Rough figures, taken from calculations and perturbed at random

approximate HSE06 gives Cl on O's site next to Cl on O's site in β-Ga2O3 (C2/m) a pair binding energy (Cl_O(+1) + Cl_O(+1) → Cl_O–Cl_O(+2)) of -0.54 eV.

approximate HSE06 gives a V_In vacancy paired with a hydrogen atom at an interstitial site in InGaZnO4 (P2/m) (an ordered alloy) a binding energy with the Fermi level at the conduction band's bottom of 2.4 eV.

approximate HSE06 gives the Sc_Hf-H_i pair in monoclinic HfO2 (remark: the host may rearrange around Sc_Hf(+1)) a Fermi-level-dependent binding energy at the host's own trapped hole's level of 0.13 eV.

approximate HSE06 gives a complex of the Ga_Si substitutional defect and one Cu atom in an interstitial position at nearest-neighbour separation in α-quartz SiO2 (remark: the host may rearrange around Ga_Si–Cu_i(-2); the host may rearrange around Cu_i(-1)) a fixed-charge binding energy (q = -2) of 0.39 eV.